Approximate values from a learned model for materials that may not exist (not simulated directly):

When C₆H₄Ag₂N₂O₅ (R3m) is calculated with ML-r2SCAN meta-GGA, the hole mass is 5 m₀.

We ran ML-r2SCAN+rVV10 on Cs2VSBr5 (I4mm) and found that its hole mass is 2.0 m₀.

When Tm₁₇W₃S₃₃ (P1) is calculated with ML-r2SCAN+U, the hole mass is 8 m₀.

When Na₅SnP₃ (P2₁/c) is calculated with ML-r2SCAN meta-GGA, the hole mass is 1.4 m₀.

When Ca5TiN4F2 (Amm2) is calculated with ML-r2SCAN meta-GGA, the hole mass is 2.0 m₀.

When Cu₂CaP₂O₆ (R3̄m) is calculated with ML-r2SCAN meta-GGA, the hole mass is 6 m₀.

We ran ML-r2SCAN meta-GGA on Ba₄HfTi₃O₁₂ (R3m) and found that its hole mass is 2.8 m₀.

When Ba₃Ag₆Ge₇Te₃Se₆S (P1̄) is calculated with ML-r2SCAN+rVV10, the hole mass is 0.4 m₀.

We ran ML-r2SCAN meta-GGA on SrSi(BO₃)₂ (R3̄) and found that its hole mass is 4 m₀.

We ran ML-r2SCAN meta-GGA on Rb₄AsPF₁₀ (Pmm2) and found that its hole mass is 9 m₀.

We ran ML-r2SCAN+rVV10 on Sr4H12AlF5N10 (Fdd2) and found that its hole mass is 8 m₀.

We ran ML-r2SCAN+U+rVV10 on KLiVBr6 (C2) and found that its hole mass is 4 m₀.

We ran ML-r2SCAN meta-GGA on Li2Zn3F8 (P4122) and found that its hole mass is 6 m₀.

When Ta₂O₄(OCu) (C2/m) is calculated with ML-r2SCAN+U, the hole mass is 4 m₀.

We ran ML-r2SCAN+U+rVV10 on PbF₅ (C2) and found that its hole mass is 9 m₀.

When Cu₈Ga₇AsO₁₆ (C2/m) is calculated with ML-r2SCAN meta-GGA, the hole mass is 5 m₀.

When InMoO4 (C2/c) is calculated with ML-r2SCAN+U, the hole mass is 4 m₀.

We ran ML-r2SCAN+rVV10 on LiTlOsCl₆ (R3̄) and found that its hole mass is 4 m₀.

When Ag2C2Br7F (P1) is calculated with ML-r2SCAN+rVV10, the hole mass is 2.7 m₀.

We ran ML-r2SCAN+rVV10 on AgCd₂BSe₄ (I4̄) and found that its hole mass is 0.9 m₀.

We ran ML-r2SCAN meta-GGA on RbTa₃O₆(TeO₃)₂ (Pbcm) and found that its hole mass is 5 m₀.

We ran ML-r2SCAN+U on CuSrWF₈ (I4̄) and found that its hole mass is 24 m₀.

When CsRbNiI₄ (R3) is calculated with ML-r2SCAN+U+rVV10, the hole mass is 2.7 m₀.

When GaMoO4 (P21/c) is calculated with ML-r2SCAN meta-GGA, the hole mass is 4 m₀.

When AuY₂Se₃Cl (R3̄m) is calculated with ML-r2SCAN meta-GGA, the hole mass is 0.8 m₀.

When BiCr₂SbO₈ (Cmmm) is calculated with ML-r2SCAN+U, the hole mass is 5 m₀.

When RbAs₄F₁₃ (I4/m) is calculated with ML-r2SCAN+rVV10, the hole mass is 7 m₀.

We ran ML-r2SCAN+U on SrMo₆O₁₀ (Aea2) and found that its hole mass is 4 m₀.

When Fr₃Ca₆La₃Cu₃Pb₂F₃₁ (Cmm2) is calculated with ML-r2SCAN meta-GGA, the hole mass is 26 m₀.

We ran ML-r2SCAN meta-GGA on AgBi(SiO3)2 (C2/c) and found that its hole mass is 6 m₀.

When C₁₂H₁₁N₃O₅ (P2₁) is calculated with ML-r2SCAN+rVV10, the hole mass is 9 m₀.

When Sr₃Be₂Mo₂O₁₀ (I4̄2d) is calculated with ML-r2SCAN meta-GGA, the hole mass is 4 m₀.